Estimates from a network trained on simulations for known or invented materials

Task: estimate the ML-r2SCAN meta-GGA result for SrPt(BO3)2 (R-3) (at 300 K).
Answer: isotopically pure lattice thermal conductivity 10.6 W/(m K)